Estimates, from a fitted model

# ML-estimated highest zone-centre phonon frequency [cm⁻¹]; ML-estimated hardness H [HV]; ML-estimated volume per atom [Å³ per atom]; ML-estimated melting point [K]; ML-estimated formation enthalpy [eV/atom]
Cs2PdC1.2Ge0.8 1409, 213, 31, 990, -0.14
Tl2K2Cl6 265, 55, 31, 590, -1.47
RbGaN4H8 3341, 242, 10.7, 650, -0.36
TaLaCa2N4 806, 786, 16.2, 2000, -1.45
GdRbTe2 (#166) 146, 120, 38, 1500, -1.59
Dy3IC 398, 392, 24, 1900, -0.86
Cu2Ge2Bi4H2O13 1668, 472, 12.9, 1200, -1.37
Co0.7V2.3O4 659, 1108, 10.2, 1900, -2.34
LiSr2IO6 743, 468, 12.6, 1600, -2.12
Sr2BiPS6 (Pnma) 555, 172, 25, 1200, -1.21
K2NaGa0.97Fe0.03F6 534, 236, 14.0, 1100, -3.09
Cr2As2H2BaO10 1700, 672, 11.8, 1400, -1.99
BaCa2F6 371, 175, 15.4, 1500, -4.23
Sc0.43Fe1.57TiO5 753, 972, 10.6, 1700, -2.59
Bi0.1Sb1.9Te3 (#166) 162, 64, 32, 860, -0.13
SrH2CClO3 3212, 156, 12.4, 850, -1.81
As2Pd3Se8 311, 139, 24, 800, -0.24
HgCr2Se3.92S0.08 (#227) 300, 256, 22, 1300, -0.60
CuBi(AsS3)2 399, 151, 22, 780, -0.23
MgCaGeO4 800, 686, 13.0, 1900, -2.81
OsLaBa2O6 762, 751, 15.5, 2200, -2.71
ZnBa2P2 287, 311, 29, 1500, -1.05
Sc2FeH6O7 3024, 397, 8.8, 980, -1.97
LaLiGe 313, 336, 24, 1400, -0.73